{"formula": "YNiZn4", "sg": "Pmma, #51", "xc": "ML-r²SCAN", "estimated Eg [eV]": 0.00}
{"formula": "C8H20N6S2", "sg": "Cc", "xc": "ML-r²SCAN+rVV10", "estimated Eg [eV]": 3.83}
{"formula": "glassy Si0.69Y0.23Al0.08OxNy (N/(N+O) = 0.5)", "xc": "ML-r²SCAN+rVV10", "remark": "a learned potential made the glass", "ΔEf [eV per atom]": -2.20}
{"formula": "Bi2Sb2Te3", "sg": "R-3m, #166", "xc": "ML-r²SCAN+D4", "K0 [GPa]": 31.0}
{"formula": "In2RuO6", "sg": "P2/c, #13", "case": "interstitial Ru diffusion, ion charge: 3, path: the easiest", "xc": "ML-r²SCAN on a learned potential's paths", "migration energy [eV]": 1.02}
{"formula": "Sn2O(SO4)", "sg": "P-421c", "case": "Cl on O's site, in the growth that favours it most", "xc": "ML-r²SCAN with HSE06 band edges", "remark": "further charges may be stable", "formation energy (EF = Eg/2) [eV]": 1.30}
{"formula": "Ti5Er21Sn3", "sg": "R3m, #160", "xc": "ML-r²SCAN", "K0 [GPa]": 55}
{"formula": "Sc2AlSe(110) surface", "sg": "F-43m, #216", "xc": "ML-r²SCAN+rVV10", "electron work function [eV]": 3.56}